Surrogate-model predictions

At the ML-HSE06 level, Mg on Hf's site next to Si on O's site in Hf0.5Zr0.5O2 in hafnia's polar orthorhombic form, with Hf and Zr in alternate (001) planes shows a pair binding energy for a Fermi level at mid-gap of 3.03 eV.

According to ML-estimated HSE06, an iron atom occupying a gallium site paired with interstitial gallium in wurtzite GaN has a pair binding energy at total charge +2 of 2.41 eV.